Machine-learning estimates, not calculations

Calculations on orthorhombic LaOS(110) with a trigonal PtS2(0001) overlayer with estimated r2SCAN+rVV10 yield an ideal work of separation (W_sep) of 0.51 J m-2.